Values estimated by a neural network for real and hypothetical materials (not first-principles results)

crystal	symmetry	theory	frequency of the uppermost LO branch as q → 0 [cm^-1]
HBe₂(BO₃)F₂	R32	ML-r²SCAN	3277